Machine-learning estimates for real and hypothetical materials (not first-principles results)

With ML-r²SCAN, we obtain for a pair of Ta_Rh and Rh_Ta antisite defects in monoclinic TaRh6Pt2 (C2/m, No. 12) (charge: 0) a ΔE for site exchange of a nearby atom pair of 0.6 eV. With ML-r²SCAN, we obtain for Pt and Sb on each other's sites in IrPtSnSiSb (P-3m1) (charge: 0) a ΔE for site exchange of a nearby atom pair of 2.2 eV. With ML-r²SCAN, we obtain for a pair of Hf_Ir and Ir_Hf antisite defects in cubic HfIr3Pt6C6 (Pm-3m, No. 221) (charge: 0) a ΔE for site exchange of a nearby atom pair of 1.5 eV. Calculations on a pair of Ag_Pd and Pd_Ag antisite defects in monoclinic Ba6Ag3Pd (P21/m, No. 11) (charge: 0) with ML-r²SCAN yield a ΔE for site exchange of a nearby atom pair of 0.0 eV. Calculations on a pair of Ge_Si and Si_Ge antisite defects in tetragonal GeSi3 (P-4m2, No. 115) (charge: 0) with ML-r²SCAN yield a ΔE for site exchange of a nearby atom pair of 0.0 eV. With ML-r²SCAN+rVV10, we obtain for a pair of Ir_Al and Al_Ir antisite defects in orthorhombic Al6BiIr4SeS15 (Cmcm, No. 63) (charge: 0) a ΔE for site exchange of a nearby atom pair of 1.7 eV. With ML-r²SCAN, we obtain for Sb and Mg on each other's sites in Mg3Sb4S6F6 (I-43m) (charge: 0) a ΔE for site exchange of a nearby atom pair of 1.9 eV. With ML-r²SCAN, we obtain for a pair of Mo_Ti and Ti_Mo antisite defects in cubic Ti9Mo3Al4 (Pm-3m, No. 221) (charge: 0) a ΔE for site exchange of a nearby atom pair of 0.0 eV. Calculations on a pair of Mo_Hf and Hf_Mo antisite defects in tetragonal HfMoSc (P4/nmm, No. 129) (charge: 0) with ML-r²SCAN yield a ΔE for site exchange of a nearby atom pair of 0.9 eV. With ML-r²SCAN, we obtain for a pair of Ag_Co and Co_Ag antisite defects in tetragonal MgGaCo24Ag6 (P4/mmm, No. 123) (charge: 0) a ΔE for site exchange of a nearby atom pair of -0.1 eV. With ML-r²SCAN, we obtain for Ti and W on each other's sites in TiW2Au (P4/nmm) (charge: 0) a ΔE for site exchange of a nearby atom pair of 0.0 eV. Calculations on a pair of Sr_Pb and Pb_Sr antisite defects in monoclinic Sr3PbO4 (Cm, No. 8) (charge: 0) with ML-r²SCAN yield a ΔE for site exchange of a nearby atom pair of 0.0 eV. Calculations on H and S on each other's sites in AgSO4·H2O (P-1) (charge: 0) with ML-r²SCAN yield a ΔE for site exchange of a nearby atom pair of 3.5 eV. Calculations on Ni and Au on each other's sites in Ni5AuSe8 (F-43m) (charge: 0) with ML-r²SCAN yield a ΔE for site exchange of a nearby atom pair of 0.2 eV. Calculations on a pair of S_Cu and Cu_S antisite defects in tetragonal BaCuAsS4 (I-4, No. 82) (charge: 0) with ML-r²SCAN+rVV10 yield a ΔE for site exchange of a nearby atom pair of 2.3 eV. With ML-r²SCAN, we obtain for a pair of Hf_Ba and Ba_Hf antisite defects in hexagonal HfPt6Ba6 (P6/mmm, No. 191) (charge: 0) a ΔE for site exchange of a nearby atom pair of 2.0 eV. Calculations on Ge and Ni on each other's sites in Ti2GeNi3 (Pmmn) (charge: 0) with ML-r²SCAN yield a ΔE for site exchange of a nearby atom pair of 1.3 eV. With ML-r²SCAN+rVV10, we obtain for a pair of Ga_Al and Al_Ga antisite defects in rhombohedral Ga3Al4 (R-3m, No. 166) (charge: 0) a ΔE for site exchange of a nearby atom pair of 0.1 eV. With ML-r²SCAN, we obtain for a pair of Sc_La and La_Sc antisite defects in triclinic LaY4Sc2 (P1, No. 1) (charge: 0) a ΔE for site exchange of a nearby atom pair of -0.1 eV. Calculations on a pair of Li_U and U_Li antisite defects in rhombohedral Li6US6 (R-3m, No. 166) (charge: 0) with ML-r²SCAN yield a ΔE for site exchange of a nearby atom pair of 2.7 eV. Calculations on a pair of As_Sr and Sr_As antisite defects in trigonal Sr3ZnAs2O9 (P-3m1, No. 164) (charge: 0) with ML-r²SCAN yield a ΔE for site exchange of a nearby atom pair of 5.4 eV. Calculations on a pair of La_Ru and Ru_La antisite defects in tetragonal La2Ru (P42/mnm, No. 136) (charge: 0) with ML-r²SCAN yield a ΔE for site exchange of a nearby atom pair of 3.4 eV. Calculations on a pair of Ag_B and B_Ag antisite defects in tetragonal Ag2B2Se3S (I-42d, No. 122) (charge: 0) with ML-r²SCAN yield a ΔE for site exchange of a nearby atom pair of 2.3 eV. With ML-r²SCAN, we obtain for a pair of Ge_Ir and Ir_Ge antisite defects in cubic Fe2IrGe (Fm-3m, No. 225) (charge: 0) a ΔE for site exchange of a nearby atom pair of 1.0 eV.